# Estimates from a network trained on simulations for real and hypothetical materials

* In2Y5Te2 (Cmce): ML-DFT-HSE06 net spin moment 0.201 μ_B/atom
* SrIn3Ga5Ni6Rh (C2): ML-DFT-r2SCAN average sound speed v_avg 2.75 km/s